These calculated values have been blurred a little, so none is exact

| compound | system | method | remark | transition level above valence band (0/-1) [eV] |
|---|---|---|---|---|
| monoclinic hafnium(IV) oxide | Sn-vacancy pair (Sn_Hf–V_Hf) | approximate DFT-HSE06 | the host may rearrange around Sn_Hf–v_Hf(0); the host may rearrange around Sn_Hf–v_Hf(-1); Sn_Hf–v_Hf can rearrange into a lower defect | 1.15 |